Estimates from a network trained on simulations (not calculations)

| Crystal | Space group | Case | Method | Remark | Result |
|---|---|---|---|---|---|
| La2O2Se(0001)/RbAgO(101) interface | - | - | ML-r2SCAN+rVV10 | this method failed a lab check | ideal work of separation (W_sep) 0.44 J m⁻² |
| Cd(0001)/SrO(110) | - | - | ML-r2SCAN+rVV10 | this method failed a lab check | separation work 1.15 J m⁻² |
| Nb3Te(100)/CdSnAs2(110) interface | - | - | ML-r2SCAN+rVV10 | this method failed a lab check | ideal work of separation (W_sep) 2.38 J m⁻² |
| Pt3Si(10-1)/SrSe(100) interface | - | - | ML-r2SCAN+rVV10 | this method failed a lab check | ideal work of separation (W_sep) 1.13 J m⁻² |
| SrSiN2 | Pbca | Si on N's site | ML-DFT-HSE06 | further charges may be stable | trap level E_t − E_v (+1/0) 1.42 eV |
| As3 Ga5 Te3 | Pmc2_1 | (120) face | ML-r2SCAN+rVV10 | - | IP 5.22 eV |
| magnesium indium molybdenum nitride MgIn4Mo5N8 | P3m1 | - | ML-DFT-r2SCAN | - | incompressibility 179 GPa |
| NbAs2(001)/KI(100) interface | - | - | ML-r2SCAN+rVV10 | this method failed a lab check | ideal work of separation (W_sep) 0.49 J m⁻² |
| Ti3MoRh intermetallic | Cmcm | - | ML-DFT-PBEsol | - | G-modulus 74 GPa |
| yttrium tungsten oxide Y2WO6 | P2/c | - | ML-DFT-r2SCAN | - | G-modulus 78 GPa |
| SrCa2Mg45Si24 | P-1 | - | ML-DFT-HSE06 | - | estimated VBM–CBM gap 0.40 eV |
| TaO2(101) deposited on TiO2(101) (P4_2/mnm) | - | - | ML-r2SCAN+rVV10 with HSE06 band edges | this method failed a lab check | Φ_Bn 0.45 eV |
| CoGaB metallic glass (atomic ratio Co:Ga:B = 61:20:19) | - | - | ML-DFT-r2SCAN | a learned potential made the glass | formation energy -0.02 eV atom⁻¹ |
| β-AlIn0.5Ga0.5O3/β-(Al0.75Ga0.25)2O3, coherently strained to (010)-oriented β-Al0.5In0.25Ga1.25O3 | - | - | an ML model of a dielectric-dependent hybrid + SOC | this method failed a lab check | ΔE_c (β-Al1.5Ga0.5O3 relative to β-AlIn0.5Ga0.5O3) 1.38 eV |
| Na2CO3 | C2/c | - | ML-DFT-r2SCAN | - | r2SCAN electronic dielectric constant 2.25 |
| magnesium lead selenide MgPb2Se4 | C2/m | - | ML-r2SCAN+rVV10 | - | conduction-band effective mass 0.32 m_0 |
| TiAl(101)/Y2Si2O7(110) | - | - | ML-r2SCAN+rVV10 with HSE06 band edges | - | Φ_Bn 1.82 eV |
| amorphous SiO2/HfO2 with an oxide layer of 50% Al and 50% Yb | - | - | ML-DFT-r2SCAN | a learned potential made the glass; this method failed a lab check; the HfO2 is largely crystalline | gate threshold voltage shift -0.084 V |
| I-4 ZnGa2Se4(100) on Fd-3m Si(110), fit 2 | - | - | ML-r2SCAN+rVV10 with HSE06 band edges | - | ΔE_v (ZnGa2Se4 relative to Si) -0.70 eV |
| BaCu2Se2(001)/ZrCl2(0001) heterostructure | - | - | ML-r2SCAN+rVV10 with HSE06 band edges | - | ΔE_v (BaCu2Se2 relative to ZrCl2) -0.34 eV |
| HgCdS (Hg fraction 0.1875)/InGaSb (In fraction 0.4375), coherently strained to (001)-oriented InP | - | - | ML-HSE06 + SOC | this method failed a lab check | ΔE_v (Hg0.1875Cd0.8125S relative to In0.4375Ga0.5625Sb) -2.07 eV |
| SrPt3GaS4 | P212121 | - | ML-DFT-r2SCAN | - | enthalpy of formation -0.95 eV atom⁻¹ |
| Ba3Ga2Sn2 | Immm | - | ML-DFT-r2SCAN | - | estimated VBM–CBM gap 0.00 eV |
| Si11H13N5O6 | P-1 | - | ML-r2SCAN+rVV10 | - | conduction-band effective mass 3.3 m_0 |